Calculated results with some random noise added

approximate HSE06 run on α-Al2O3, one La atom in place of a host Al atom in the first coordination shell of one C atom in place of a host O atom (remark: C_O–La_Al(+6) may not be converged; the host may rearrange around C_O–La_Al(+6); C_O(+6) may not be converged) finished: Fermi-level-dependent binding energy at the valence band's top = 1.27 eV
approximate HSE06 run on wurtzite GaN in P63mc, B_Ga-Zn_Ga complex finished: neutral-state association energy = 0.52 eV
approximate HSE06 run on cubic Y2O3 in Ia-3, first-neighbour pair formed by Si at a site normally held by Y and Si on the Y sublattice finished: charge-conserving binding energy for Si_Y(+1) + Si_Y(+2) → Si_Y–Si_Y(+3) = 0.7 eV
approximate r2SCAN run on Si3N4, Au interstitial carrying total charge +1, β-phase finished: hopping barrier for long-range diffusion (along [0 0 1]) = 0.01 eV
approximate HSE06 run on baddeleyite (ZrO2), nearest-neighbor pair of a H_i interstitial and a N atom occupying an O site finished: fixed-charge binding energy for N_O(-1) + H_i(-1) → N_O–H_i(-2) = -0.29 eV
approximate HSE06 run on 2H-MoS2, vacancy on the S sublattice in the first coordination shell of Se substituting for S (remark: Se_S–v_S(-1) has its parts in two layers) finished: 0/-1 ionization level above the VBM = 0.21 eV
approximate HSE06 run on silicon, Al on the Si site next to a vacant Si site finished: transition level above valence band (+1/0) = 0.5 eV
approximate r2SCAN run on HfZrO4 in Pc, migration of interstitial Ge, ordered ferroelectric, charge 0 finished: long-range migration barrier (along [0 0 1]) = 1.79 eV
approximate HSE06 run on rutile GeO2 in P42/mnm, first-neighbour pair formed by Al at a site normally held by Ge and Al on the Ge sublattice finished: binding energy of the 0 complex = -0.02 eV
approximate r2SCAN run on Ag in Fm-3m, Cr substituting Ag and migrating via a Ag vacancy, fcc finished: migration enthalpy (in all three dimensions) = 1.02 eV
approximate HSE06 run on monoclinic HfO2, complex of Ca replacing a Hf atom and a F interstitial (remark: Ca_Hf–F_i can rearrange into a lower defect; F_i can rearrange into a lower defect) finished: complex binding energy, Ca_Hf(-2) + F_i(-1) → Ca_Hf–F_i(-3) = 0.33 eV
approximate r2SCAN run on ZnTe in F-43m, vacancy-assisted Na on Zn sites (with V_Zn) in the -3 charge state, zinc-blende (remark: The guest and the vacancy have formal charges of one sign, so they may repel, and be kept together only by the definition; In r2SCAN a form with the empty site further from the guest, or the host further rearranged, lies up to 0.2 eV below the lowest compact form) finished: kinetic barrier to long-range diffusion (in all three dimensions) = 1.54 eV
approximate HSE06 run on β-Ga2O3, Zn occupying one Ga site directly beside N occupying one O site finished: (+3/+2) level measured from the valence band maximum = 1.05 eV
approximate HSE06 run on wurtzite AlN, B at an Al site next to a Si_Al substitution finished: binding energy with the Fermi level at the valence band's top = -0.1 eV
approximate r2SCAN run on Si2N2O in Cmc21, diffusing Cr interstitials in the +2 charge state, orthorhombic, unpaired electrons: 4 finished: migration enthalpy (along [0 0 1]) = 0.22 eV
approximate HSE06 run on crystalline InGaZnO4, with Ga and Zn ordered in rows, nearest-neighbour pair of a single F interstitial and Sn substituting for In (remark: Sn_In–F_i(+2) can rearrange into a lower defect; Sn_In–F_i can rearrange into a lower defect; F_i(+1) can rearrange into a lower defect; F_i can rearrange into a lower defect) finished: reaction energy gain for Sn_In(+1) + F_i(+1) → Sn_In–F_i(+2) = -0.96 eV